These calculated values have been blurred a little, so none is exact

1. rutile germanium dioxide in P4$_{2}$/mnm, #136, Va$_\text{Ge}$-mediated Sn$_\text{Ge}$ diffusion, q=-4: approximate DFT (r2SCAN) migration energy (E$_{m}$) parallel to [0 0 1] 2.71 eV
2. Sc2O3 in Ia-3, Ru migration by the interstitial mechanism, bixbyite, charge +1, unpaired electrons: 1: approximate DFT (r2SCAN) E$_{mig}$ for 3D diffusion 2 eV
3. cadmium telluride, antimony hopping between interstitial positions, q=+3: approximate hybrid DFT (HSE06) E$_{mig}$ for 3D diffusion 0.55 eV
4. GaAs in F-43m, Fe migration by the vacancy mechanism, zinc-blende, on Ga's site, paired with a vacancy of Ga, charge -3, unpaired electrons: 5: approximate DFT (r2SCAN) E$_{mig}$ for 3D diffusion 1.93 eV
5. gallium antimonide, Va$_\text{Ga}$-mediated Hf$_\text{Ga}$ diffusion, q=-2: approximate DFT (r2SCAN) (remark: At the lowest form or the saddle a carrier is only weakly bound, and spreads over much of the supercell) E$_{mig}$ for 3D diffusion 1.73 eV
6. anatase titanium dioxide in I4$_{1}$/amd, #141, chromium hopping between interstitial positions, q=+3, unpaired electrons: 3: approximate hybrid DFT (HSE06) E$_{mig}$ for 3D diffusion 1.42 eV
7. iridium, Va$_\text{Ir}$-mediated Nb$_\text{Ir}$ diffusion: approximate DFT (r2SCAN) E$_{mig}$ for 3D diffusion 1.97 eV
8. HfO2 in Pca21, Ru migration by the interstitial mechanism, polar orthorhombic, charge +2: approximate DFT (r2SCAN) migration energy (E$_{m}$) parallel to [0 0 1] 3.6 eV
9. gallium phosphide, Va$_\text{Ga}$-mediated La$_\text{Ga}$ diffusion, q=-3: approximate DFT (r2SCAN) (remark: The r2SCAN search in 216 sites also met a path whose top is at only about 2.2 eV) E$_{mig}$ for 3D diffusion 2.65 eV
10. germanium, zinc hopping between interstitial positions, q=+2: approximate DFT (r2SCAN) E$_{mig}$ for 3D diffusion 0.64 eV
11. fluorite-type calcium fluoride in Fm$\bar{3}$m, #225, beryllium hopping between interstitial positions, q=+2: approximate DFT (r2SCAN) E$_{mig}$ for 3D diffusion 1.09 eV
12. 4H-silicon carbide in P6$_{3}$mc, #186, chlorine hopping between interstitial positions, q=+1: approximate DFT (r2SCAN) migration barrier in the (0 0 1) plane 1.88 eV
13. zinc telluride, Va$_\text{Zn}$-mediated Cu$_\text{Zn}$ diffusion, q=-2, unpaired electrons: 1: approximate hybrid DFT (HSE06) (remark: At the lowest form or the saddle a carrier is only weakly bound, and spreads over much of the supercell) E$_{mig}$ for 3D diffusion 1.23 eV
14. SiGe in F-43m, Au migration by the interstitial mechanism, ordered zinc-blende, charge +1: approximate DFT (r2SCAN) E$_{mig}$ for 3D diffusion 0.93 eV
15. zincblende boron nitride in F$\bar{4}$3m, #216, helium hopping between interstitial positions, q=0: approximate DFT (r2SCAN) E$_{mig}$ for 3D diffusion 2.67 eV
16. Si2N2O in Cmc21, Cl migration by the interstitial mechanism, orthorhombic, charge -1: approximate DFT (r2SCAN) migration energy (E$_{m}$) parallel to [0 0 1] 0.24 eV
17. aluminum arsenide, tungsten hopping between interstitial positions, q=0: approximate hybrid DFT (HSE06) (remark: At the highest saddle the closed shell isn't the lowest electronic state; If the spin changes on the way, to 2 unpaired electrons, the barrier in r2SCAN could be as low as 2.65 eV) E$_{mig}$ for 3D diffusion 3.31 eV
18. aluminum nitride, Va$_\text{Al}$-mediated Fe$_\text{Al}$ diffusion, q=-3, unpaired electrons: 5: approximate hybrid DFT (HSE06) migration barrier in the (0 0 1) plane 2.66 eV
19. gallium nitride, hydrogen hopping between interstitial positions, q=+1: approximate hybrid DFT (HSE06) migration barrier in the (0 0 1) plane 0.6 eV
20. ordered crystalline IGZO in P2/m, #10, titanium hopping between interstitial positions, q=+4: approximate DFT (r2SCAN) (remark: In r2SCAN a form with the displaced host atom further from the guest, or the host further rearranged, lies up to 0.9 eV below the lowest compact form) migration energy (E$_{m}$) parallel to [0 1 0] 1.39 eV
21. ordered ferroelectric Hf$_{0.5}$Zr$_{0.5}$O$_{2}$ in Pc, #7, boron hopping between interstitial positions, q=+3: approximate DFT (r2SCAN) migration energy (E$_{m}$) parallel to [1 0 0] 1 eV
22. corundum alumina in R$\bar{3}$c, #167, helium hopping between interstitial positions, q=0: approximate DFT (r2SCAN) E$_{mig}$ for 3D diffusion 1.83 eV
23. zircon-type ZrSiO$_{4}$ in I4$_{1}$/amd, #141, antimony hopping between interstitial positions, q=-1: approximate DFT (r2SCAN) migration energy (E$_{m}$) parallel to [0 0 1] 0.66 eV
24. hexagonal lanthanum oxide in P$\bar{3}$m1, #164, Va$_\text{La}$-mediated Fe$_\text{La}$ diffusion, q=-3, unpaired electrons: 5: approximate DFT (r2SCAN) migration barrier in the (0 0 1) plane 1.83 eV
25. zincblende boron arsenide in F$\bar{4}$3m, #216, bromine hopping between interstitial positions, q=+1: approximate DFT (r2SCAN) E$_{mig}$ for 3D diffusion 1.18 eV
26. Ta in Im-3m, Au migration by the vacancy mechanism, bcc, on Ta's site, paired with a vacancy of Ta: approximate DFT (r2SCAN) E$_{mig}$ for 3D diffusion 1.25 eV
27. SnO2 in P42/mnm, Al migration by the interstitial mechanism, rutile, charge +3: approximate hybrid DFT (HSE06) migration energy (E$_{m}$) parallel to [0 0 1] 0.07 eV
28. molybdenum, Va$_\text{Mo}$-mediated Al$_\text{Mo}$ diffusion: approximate DFT (r2SCAN) E$_{mig}$ for 3D diffusion 1.68 eV
29. β-silicon nitride in P6$_{3}$/m, #176, sulfur hopping between interstitial positions, q=0: approximate hybrid DFT (HSE06) migration energy (E$_{m}$) parallel to [0 0 1] 0.69 eV
30. In2O3 in Ia-3, Sn migration by the interstitial mechanism, bixbyite, charge +4: approximate hybrid DFT (HSE06) (remark: In r2SCAN a form with the displaced host atom further from the guest, or the host further rearranged, lies up to 0.9 eV below the lowest compact form; The r2SCAN search in 320 sites also met a path whose top is at only about 1.4 eV; The lowest form's or the saddle's largest moves, in the smaller cell and then in HSE06, add up to over 0.8 Å, so HSE06's value is less sure) E$_{mig}$ for 3D diffusion 1.27 eV
31. Ti in P63/mmc, Sn migration by the vacancy mechanism, hcp, on Ti's site, paired with a vacancy of Ti: approximate DFT (r2SCAN) migration barrier in the (0 0 1) plane 0.96 eV
32. zincblende zinc sulfide in F$\bar{4}$3m, #216, Va$_\text{Zn}$-mediated Sc$_\text{Zn}$ diffusion, q=-1: approximate hybrid DFT (HSE06) E$_{mig}$ for 3D diffusion 1.32 eV